Estimated by a model fitted to DFT

We ran surrogate HSE06 on the 1NN complex of the W-on-Zr substitution with Ca at a site normally held by Zr in monoclinic ZrO2 [P21/c] (remark: shallow levels aren't counted) and found that its ε(0/-1) measured down from the conduction band edge is 1.81 eV.